Rough figures, taken from calculations and perturbed at random.

We report the approximate HSE06 + spin-orbit coupling valence band step from the second layer to the first layer for the Zn0.875Mg0.125S0.0625Te0.9375/zinc telluride interface, coherently strained to (001)-oriented GaSb as about -0.4 eV.
At the approximate HSE06 + spin-orbit coupling level, the valence band step from the second layer to the first layer for the InxAl1−xN (x = 0.1875)/AlxGa1−xN (x = 0.125) interface, coherently strained to (0001)-oriented GaN (remark: this method failed a lab check: barrier for holes) is -0.02 eV.
In approximate HSE06 + spin-orbit coupling, the valence band step from the second layer to the first layer associated with the AlAs0.0625P0.0625Sb0.875/indium arsenide interface, coherently strained to (001)-oriented GaSb is 0.13 eV.
System: In0.875Ga0.125As/In0.8125Ga0.1875As0.75Sb0.25 on GaSb(001); functional: approximate HSE06 + spin-orbit coupling; valence band step from the second layer to the first layer: -0.24 eV.
What does approximate HSE06 + spin-orbit coupling give for the valence band step from the second layer to the first layer of the InxAl1−xAs (x = 0.4375)/InAs1−xPx (x = 0.625) interface, coherently strained to (001)-oriented InP? about -0.04 eV.
For a system consisting of the InxGa1−xAs (x = 0.9375)/AlxGa1−xSb (x = 0.375) interface, coherently strained to (001)-oriented Al0.8125Ga0.1875Sb, the approximate HSE06 + spin-orbit coupling valence band step from the second layer to the first layer is about -0.43 eV.
The approximate dielectric-dependent hybrid + spin-orbit coupling number for the valence band step from the second layer to the first layer of PbHf0.25Sn0.75O3/KTa0.25Nb0.75O3 on KTa0.25Nb0.75O3(001) is 0.4 eV.
If you need the valence band step from the second layer to the first layer for the β-Al0.75In0.5Ga0.75O3/β-Al0.25In0.5Ga1.25O3 interface, coherently strained to (001)-oriented β-Al0.75In0.5Ga0.75O3 (remark: this method failed a lab check: barrier for holes), approximate dielectric-dependent hybrid + spin-orbit coupling gives -0.11 eV.
Checked the approximate HSE06 + spin-orbit coupling valence band step from the second layer to the first layer for the cadmium sulfide/HgxCd1−xS (x = 0.6875) interface, coherently strained to (001)-oriented InP and got -0.66 eV.
In the approximate HSE06 + spin-orbit coupling description of the InxAl1−xAs (x = 0.5625)/In0.875Al0.125As0.4375P0.5625 interface, coherently strained to (110)-oriented AlAs0.4375Sb0.5625, the valence band step from the second layer to the first layer is 0.06 eV.
Approximate HSE06 + spin-orbit coupling predicts the valence band step from the second layer to the first layer for the InxGa1−xP (x = 0.1875)/InxGa1−xP (x = 0.375) interface, coherently strained to (110)-oriented GaAs to be 0.28 eV.
